ML estimates for real and hypothetical materials:

1. Tm21Lu3Nb8C8 (P3m1): ML-r2SCAN electron-phonon resistivity at 300 K 141 μΩ cm